{"formula": "La2SmVPd9", "sg": "P-6", "xc": "ML-r2SCAN meta-GGA", "reflectance at a wavelength of 633 nm [%]": 53}
{"formula": "Al6Y5La", "sg": "Cmmm", "xc": "ML-r2SCAN meta-GGA", "reflectance at a wavelength of 633 nm [%]": 61}
{"formula": "Ru4BaB4", "sg": "P4_2/n", "xc": "ML-r2SCAN meta-GGA", "reflectance at a wavelength of 633 nm [%]": 50}
{"formula": "Sc4MgTiAl2", "sg": "R-3m", "xc": "ML-r2SCAN meta-GGA", "reflectance at a wavelength of 633 nm [%]": 55}